Sr₄Ca₂Hf₃O₁₀Se₂ (No. 14); ML-HSE06 hybrid DFT; estimated VBM–CBM gap 3.63 eV
Mn₈H₈Br₂CoN₂Se₂ (No. 15); ML-HSE06 hybrid DFT; estimated VBM–CBM gap 2.58 eV
GeB₄O₃F₆ (No. 157); ML-HSE06 hybrid DFT; estimated VBM–CBM gap 6.09 eV
Ca₄Cd₃H₁₄ (No. 189); ML-DD-RSH-CAM; estimated VBM–CBM gap 4.44 eV
Fr₂MoO₄ (No. 44); ML-HSE06 hybrid DFT; estimated VBM–CBM gap 5.76 eV
CoSn3Te (P21); ML-HSE06 hybrid DFT; estimated VBM–CBM gap 0.00 eV
Y2VCo2O8 (P1); ML-HSE06 hybrid DFT; estimated VBM–CBM gap 2.25 eV
Cd₄MnCo₄Ga₆S₂₀ (No. 121); ML-HSE06 hybrid DFT; estimated VBM–CBM gap 2.71 eV
Sr₄Zn₂Cu₂Si₃ (No. 146); ML-HSE06 hybrid DFT; estimated VBM–CBM gap 0.00 eV
RbCs2CrO4 (Fmm2); ML-HSE06 hybrid DFT; estimated VBM–CBM gap 2.42 eV
Y₂Ti₂SiO₉ (No. 12); ML-DD-r2SCANH with spin-orbit coupling; estimated VBM–CBM gap 5.33 eV
PuHCl6 (P-1); ML-HSE06 hybrid DFT; estimated VBM–CBM gap 2.40 eV
ZnGeSiO₅ (No. 15); ML-HSE06 hybrid DFT; estimated VBM–CBM gap 5.12 eV
Al₄HfSe₈ (No. 10); ML-G0W0 with spin-orbit coupling; estimated VBM–CBM gap 1.52 eV
Sc₂IrTa₃O₁₂ (No. 14); ML-HSE06 hybrid DFT; estimated VBM–CBM gap 2.85 eV
Li₂Mn₃TiO₈ (No. 12); ML-HSE06 hybrid DFT; estimated VBM–CBM gap 2.12 eV